Approximate values from a learned model for real and hypothetical materials (not first-principles results)

We ran ML-DFT-r2SCAN on Cs2KGdF6 in P-1, no. 2 and found that its mh is 21.5 m₀.
We ran ML-r2SCAN+rVV10 on C9H11AlO2S in P-1 and found that its mh is 7.4 m₀.
When ScAgH3Cl3F4 in I-4 is calculated with ML-r2SCAN+rVV10, the mh is 8.3 m₀.
We ran ML-r2SCAN+rVV10 on ScAlSe3 in Ama2, no. 40 and found that its mh is 0.74 m₀.